PtOF2 [Pca21], Cl on O's site
functional: ML-HSE
remark: further charges may be stable
E(0/+) - E_VBM: 1.54 eV

Bi2Te2Se [R-3m], Br on Se's site
functional: ML-HSE
remark: further charges may be stable
E(0/+) - E_VBM: 0.72 eV

monoclinic Ag2SO3 [P21/c, no. 14], fluorine-on-oxygen substitution (F_O)
functional: ML-HSE
remark: further charges may be stable
E(0/+) - E_VBM: 1.80 eV

tetragonal MgZnSe2 (magnesium zinc selenide) [P-4m2, no. 115], silicon-on-zinc substitution (Si_Zn)
functional: ML-HSE
remark: further charges may be stable
E(0/+) - E_VBM: 1.95 eV

trigonal PtZr9S15O5 [P-31m, no. 162], oxygen vacancy defect (Vac_O)
functional: ML-HSE
remark: further charges may be stable
E(0/+) - E_VBM: 1.23 eV

trigonal Bi2UO6 (bismuth uranium oxide) [P-3m1, no. 164], uranium-on-bismuth antisite defect (U_Bi)
functional: ML-r2SCAN with HSE06 band edges
remark: further charges may be stable
E(0/+) - E_VBM: 2.12 eV

orthorhombic HgZn2S3 (mercury zinc sulfide) [Fdd2, no. 43], gallium-on-zinc substitution (Ga_Zn)
functional: ML-HSE
remark: further charges may be stable
E(0/+) - E_VBM: 2.10 eV

orthorhombic Ba3SiO [Imma, no. 74], silicon vacancy defect (Vac_Si)
functional: ML-DD-RSH-CAM
remark: further charges may be stable
E(0/+) - E_VBM: 0.34 eV

trigonal CaMg2P2 (calcium magnesium phosphide) [P-3m1, no. 164], sulfur-on-phosphorus substitution (S_P)
functional: ML-HSE
remark: further charges may be stable
E(0/+) - E_VBM: 2.09 eV

Cu3PSe4 [Pmn21], In on Cu's site
functional: ML-HSE
remark: further charges may be stable
E(0/+) - E_VBM: 0.70 eV

β-SrNH, titanium-on-strontium substitution (Ti_Sr)
functional: ML-HSE
remark: further charges may be stable
E(0/+) - E_VBM: 2.64 eV

rhombohedral Li6TlNbO6 (lithium thallium niobium oxide) [R-3m, no. 166], lithium-on-niobium antisite defect (Li_Nb)
functional: ML-HSE
remark: further charges may be stable
E(0/+) - E_VBM: 0.74 eV